ML-r2SCAN with HSE06 band edges gives a Mg self-interstitial in Bi2MgO4 [P1] (growth conditions most conducive to defect formation) (remark: further charges may be stable) a defect formation energy E^f for a mid-gap Fermi level of 1.56 eV.